Rough figures, taken from calculations and perturbed at random

monoclinic ZrO2, Al at a site normally held by Zr and the C_O substitutional defect side by side by approximate HSE06 => binding energy (positive if they attract) (Fermi level at the conduction band's bottom) -0.17 eV
monoclinic HfO2, nearest-neighbor pair of C at an O site and Ba replacing a Hf atom by approximate HSE06 => defect-pair binding energy for Ba_Hf(-2) + C_O(-2) → Ba_Hf–C_O(-4) -1.88 eV